Machine-learning estimates, not calculations

## α-alumina, Y substitutional on Al complexed with a Hf substitutional on Al
ML-DFT-HSE06 results
complex binding energy (positive means attraction) for (Hf_Al-Y_Al)⁻² from Hf_Al⁻² + Y_Al⁰: 0.9 eV

## β-silicon nitride, Sn substitutional on Si complexed with a Br substitutional on N
ML-estimated DFT-HSE06 results
complex binding energy (positive means attraction) for (Br_N-Sn_Si)⁻² from Br_N⁰ + Sn_Si⁻²: 1.18 eV

## silicon, F interstitial complexed with a substitutional Pd atom
ML-DFT-HSE06 results
remark: shallow levels aren't counted
trap level Et − Ev (+1/0): 0.62 eV

## gallium nitride, Zn substitutional on Ga complexed with a Te substitutional on N
surrogate DFT-HSE06 results
remark: shallow levels aren't counted
trap depth Ec − Et (+2/+1): 2.88 eV

## 4H-silicon carbide, Na interstitial complexed with a Ru substitutional on C
ML-DFT-HSE06 results
complex binding energy (positive means attraction) for (Ru_C-Naᵢ)⁰ from Ru_C⁻¹ + Naᵢ⁺¹: 1.07 eV

## rhombohedral perovskite lanthanum aluminate, W substitutional on Al complexed with a Be substitutional on La
ML-predicted DFT-HSE06 results
complex binding energy (positive means attraction) for Fermi energy at the conduction band edge: 0.72 eV

## boron nitride (space group F4̄3m), O interstitial complexed with the Cu interstitial
estimated DFT-HSE06 results
complex binding energy (positive means attraction) for (Cuᵢ-Oᵢ)⁻¹ from Cuᵢ⁺¹ + Oᵢ⁻²: 2.66 eV

## C-type yttrium oxide, N interstitial complexed with a F substitutional on O
ML-predicted DFT-HSE06 results
remark: shallow levels aren't counted
trap level Et − Ev (+4/+3): 0.32 eV